Estimated by a model fitted to DFT

4H-SiC in P63mc, B on C's site next to Mg on C's site by estimated HSE06 -> binding energy (positive if they attract) (Fermi level at the conduction band's bottom) -0.91 eV